Please note that all values here are machine-learned estimates of the indicated method's results, not actual calculations or measurements. Some random noise has been added.

As for a Mn-for-Si substitution neighboring an Y-for-Si substitution in zinc-blende SiGe (an ordered alloy), the binding energy Eb for neutral defects (energy released on pairing) with ML-estimated HSE06 comes out at 1.0 eV.
If ML-estimated HSE06 is used for a single sodium interstitial held at a vacancy whose nearest neighbours include two Si in diamond-cubic Ge (Fd-3m, cubic), the resulting trapping energy (energy released when the neutral cluster binds one more neutral interstitial) is 1.6 eV.
For the interstitial trapping energy of the Li_i defect attached to a cluster of three S substituted next to a vacancy in diamond-cubic Ge (remark: all defects neutral), ML-estimated HSE06 yields about 2.2 eV.
For the (N_Si–Al_Si) defect complex in zinc blende SiGe (an ordered alloy), the binding energy Eb for neutral defects (positive if bound) expected from ML-estimated HSE06 is about 1.1 eV.
For the defect in diamond cubic Si made by adding a single oxygen interstitial to a vacant site bordered by two Ge in substitutional positions, the incremental binding energy (separate cluster and interstitial minus the combined complex, all neutral) at the ML-estimated HSE06 level of theory is 2.2 eV.
The ML-estimated HSE06 number for the pair binding energy (neutral pair from neutral constituents, energy cost of separating the pair) of the tantalum–selenium complex (Ta$_{i}$–Se$_{Si}$) in diamond cubic silicon (Fd-3m) is 0.8 eV.
Result for the aluminum interstitial held at the vacancy-dopant cluster Sb4V in germanium, ML-estimated HSE06 level, interstitial trapping energy (energy before capture minus energy after, neutral charge states throughout): 2.6 eV.
Next is the (Ag_i + Mo_Si) complex in diamond cubic elemental silicon, where ML-estimated HSE06 puts the binding energy (positive if they attract) (between neutral defects) at about 3.45 eV.
